Within ML-r²SCAN, amorphous Si60Co23Ba17 oxynitride with 14% N (remark: a learned potential made the glass) is found to have a static relative permittivity ε$_r$ of 8.2.
a-Zr$_{0.64}$Hf$_{0.16}$Al$_{0.12}$Si$_{0.08}$O$_{0.814}$N$_{0.751}$ was studied in ML-r²SCAN (remark: a learned potential made the glass), where its static relative permittivity ε$_r$ equals 24.6.
Within ML-r²SCAN, amorphous 92.3Ta$_2$O$_5$–7.7TiO$_2$ (mol%) (remark: a learned potential made the glass) is found to have a static relative permittivity ε$_r$ of 19.6.
a-Ge$_{32}$B$_{16}$Se$_{52}$ was studied in ML-r²SCAN (remark: a learned potential made the glass), where its static relative permittivity ε$_r$ equals 14.1.
a-Ge$_{42}$S$_{45}$Te$_{13}$ was studied in ML-r²SCAN (remark: a learned potential made the glass), where its static relative permittivity ε$_r$ equals 13.9.
Within ML-r²SCAN, a-ZrO$_{1.381}$N$_{0.413}$ (remark: a learned potential made the glass) is found to have a static relative permittivity ε$_r$ of 27.2.
Within ML-r²SCAN, amorphous Y65Zr22Si13 oxide (remark: a learned potential made the glass) is found to have a static relative permittivity ε$_r$ of 17.9.
a-Zn$_{76}$Se$_{24}$ was studied in ML-r²SCAN (remark: a learned potential made the glass), where its static relative permittivity ε$_r$ equals 16.0.
Within ML-r²SCAN, amorphous 75.4SiO$_2$–9.3Al$_2$O$_3$–15.3SrO (mol%) (remark: a learned potential made the glass) is found to have a static relative permittivity ε$_r$ of 5.72.
Within ML-r²SCAN, a-Te$_{20}$Si$_{25}$Se$_{55}$ (remark: a learned potential made the glass) is found to have a static relative permittivity ε$_r$ of 7.7.
a-Ga$_{25}$Sb$_{20}$Se$_{55}$ was studied in ML-r²SCAN (remark: a learned potential made the glass), where its static relative permittivity ε$_r$ equals 18.4.
a-Al$_{0.55}$Si$_{0.3}$La$_{0.15}$O$_{0.692}$N$_{0.639}$ was studied in ML-r²SCAN (remark: a learned potential made the glass), where its static relative permittivity ε$_r$ equals 11.9.
Within ML-r²SCAN, a-Sb$_{15}$Ge$_5$Se$_{80}$ (remark: a learned potential made the glass) is found to have a static relative permittivity ε$_r$ of 13.8.
amorphous 34.5B$_2$O$_3$–33.6In$_2$O$_3$–31.9ZnO (mol%) was studied in ML-r²SCAN (remark: a learned potential made the glass), where its static relative permittivity ε$_r$ equals 10.9.
Within ML-r²SCAN, amorphous 47.9Al$_2$O$_3$–17.4B$_2$O$_3$–28.1SiO$_2$–6.6ZrO$_2$ (mol%) (remark: a learned potential made the glass) is found to have a static relative permittivity ε$_r$ of 6.85.
a-Si$_{0.61}$Al$_{0.15}$Mg$_{0.13}$B$_{0.11}$O$_{1.223}$N$_{0.345}$ was studied in ML-r²SCAN (remark: a learned potential made the glass), where its static relative permittivity ε$_r$ equals 6.03.
amorphous Si44Te29S27 was studied in ML-r²SCAN (remark: a learned potential made the glass), where its static relative permittivity ε$_r$ equals 8.4.
amorphous Hf45Al31Si24 oxide was studied in ML-r²SCAN (remark: a learned potential made the glass), where its static relative permittivity ε$_r$ equals 11.3.
amorphous 67.1ZnO–15.6In$_2$O$_3$–17.3SiO$_2$ (mol%) was studied in ML-r²SCAN (remark: a learned potential made the glass), where its static relative permittivity ε$_r$ equals 12.3.
Within ML-r²SCAN, amorphous 29.7K$_2$O–55.1HfO$_2$–15.2Al$_2$O$_3$ (mol%) (remark: a learned potential made the glass) is found to have a static relative permittivity ε$_r$ of 10.9.
a-Sb$_{21}$Se$_{79}$ was studied in ML-r²SCAN (remark: a learned potential made the glass), where its static relative permittivity ε$_r$ equals 17.6.
amorphous 37.8Ga$_2$O$_3$–42.5ZnO–19.7In$_2$O$_3$ (mol%) was studied in ML-r²SCAN (remark: a learned potential made the glass), where its static relative permittivity ε$_r$ equals 13.1.
Within ML-r²SCAN, amorphous 34.2Lu$_2$O$_3$–41.6SiO$_2$–24.2ZrO$_2$ (mol%) (remark: a learned potential made the glass) is found to have a static relative permittivity ε$_r$ of 12.6.
amorphous 63.3HfO$_2$–11.1La$_2$O$_3$–17.8SiO$_2$–7.8TiO$_2$ (mol%) was studied in ML-r²SCAN (remark: a learned potential made the glass), where its static relative permittivity ε$_r$ equals 17.6.